formula; theory; remark; unrelaxed Wad [J m⁻²]
crystalline Rh3Ti on amorphous Al2O3; ML-r2SCAN; a learned potential made the glass; 2.3
BaBi/amorphous Al₂O₃, interfacial oxygen 4.5 nm⁻²; ML-r2SCAN; a learned potential made the glass; 2.2
SbSr/amorphous HfO₂; ML-r2SCAN; a learned potential made the glass; 1.9
largely disordered Pt₃Y/amorphous HfO₂, interfacial oxygen 2 nm⁻²; ML-r2SCAN; a learned potential made the glass; 3.5
Re₃Pt/amorphous HfO₂; ML-r2SCAN; a learned potential made the glass; 2.3
largely disordered Ir₃La/amorphous SiO₂; ML-r2SCAN; a learned potential made the glass; 2.0
RhTi/amorphous HfO₂, interfacial oxygen 2 nm⁻²; ML-r2SCAN; a learned potential made the glass; 3.5
crystalline W₃Ta/amorphous Al₂O₃; ML-r2SCAN; a learned potential made the glass; 2.8
crystalline TaW/amorphous Al₂O₃; ML-r2SCAN; a learned potential made the glass; 3.0
Be₃Bi/amorphous HfO₂, interfacial oxygen 7 nm⁻²; ML-r2SCAN; a learned potential made the glass; 3.6
Rh3Au on amorphous Al2O3; ML-r2SCAN; a learned potential made the glass; 0.9
crystalline SbTiC₂/amorphous HfO₂; ML-r2SCAN; a learned potential made the glass; 1.1
Fe₃Zr/amorphous ZrO₂; ML-r2SCAN; a learned potential made the glass; 3.4
Ir₃Tl/amorphous ZrO₂; ML-r2SCAN; a learned potential made the glass; 0.6
Au₃Sr/amorphous Al₂O₃; ML-r2SCAN; a learned potential made the glass; 1.3
crystalline IrPd/amorphous Al₂O₃, interfacial oxygen 4.5 nm⁻²; ML-r2SCAN; a learned potential made the glass; 1.5
Pd₃Be/amorphous SiO₂; ML-r2SCAN; a learned potential made the glass; 0.6
largely disordered Lu₃Pd/amorphous SiO₂; ML-r2SCAN; a learned potential made the glass; 3.8
crystalline CuRh/amorphous Al₂O₃; ML-r2SCAN; a learned potential made the glass; 1.1
BaCo on amorphous Al2O3; ML-r2SCAN; a learned potential made the glass; 1.9
MnPt/amorphous ZrO₂; ML-r2SCAN; a learned potential made the glass; 2.1
crystalline NbHfN₂/amorphous ZrO₂; ML-r2SCAN; a learned potential made the glass; 2.2
crystalline Sc₃MoN₄/amorphous Al₂O₃; ML-r2SCAN; a learned potential made the glass; 1.5
crystalline Hf₃YC₄/amorphous ZrO₂; ML-r2SCAN; a learned potential made the glass; 4.2